Predictions of a model fitted to DFT for materials that may not exist (not first-principles results).

We ran ML-r2SCAN on rhombohedral Pd6Y9H [R3, #146] and found that its electron-phonon resistivity at 300 K is 192 μΩ-cm. We ran ML-r²SCAN with HSE06's shift on amorphous Se0.78Te0.16Cu0.06 (remark: a learned potential made the glass; this method failed a lab check) and found that its estimated E_Tauc is 1.02 eV.